Estimates for ideal, clean interfaces

crystal & theory & remark & work of separation W$_{sep}$ [J/m²] \\
\hline
Cd(0001)/FeB-type TiB(210) interface & ML-estimated r2SCAN+rVV10 & this method has passed no lab check, and failed one on pairs that react & 2 \\
Fd-3m Si(110) on P-31m CaSb2O6(10-12) & ML-estimated r2SCAN+rVV10 & - & 1.8 \\
P-3m1 SnSe2(0001) on I41/amd YPO4(100) & ML-estimated r2SCAN+rVV10 & - & 0.3 \\
cubic LaRh$_{2}$(100) with a tetragonal ZrS(001) overlayer & ML-estimated r2SCAN+rVV10 & - & 1.8 \\
cubic Cs(110) with a hexagonal Hf$_{2}$S(10-10) overlayer & ML-estimated r2SCAN+rVV10 & - & 0.7 \\
orthorhombic PdP$_{2}$O$_{6}$(010) with an orthorhombic YF$_{3}$(010) overlayer & ML-estimated r2SCAN+rVV10 & - & 0.3 \\
cubic Cu$_{3}$Au(111) with a cubic ScAs(100) overlayer & ML-estimated r2SCAN+rVV10 & - & 1.7 \\
cubic Cu$_{3}$Au(100) with a cubic HoMg(100) overlayer & ML-estimated r2SCAN+rVV10 & - & 3.2 \\